A fitted model's guesses for real and hypothetical materials

[ML-r²SCAN+rVV10 with HSE06 band edges] Fm-3m NdTe(100) on Pm-3m SrZrO3(110) (remark: this method failed a lab check; 4f levels left out): n-type barrier height = 0.34 eV
[ML-r²SCAN+rVV10 with HSE06 band edges] Pm-3m ScPd3(100) on R-3m Bi2Se3(0001) (remark: this method failed a lab check): n-type barrier height = -0.67 eV
[ML-r²SCAN+rVV10 with HSE06 band edges] I4/mmm In(101) on Cmcm InI(010) (remark: this method failed a lab check): n-type barrier height = 0.70 eV
[ML-r²SCAN+rVV10 with HSE06 band edges] TaNi₂(110) [I4/mmm]/InN(101̄0) [P6₃mc] interface (remark: this method failed a lab check): n-type barrier height = -0.70 eV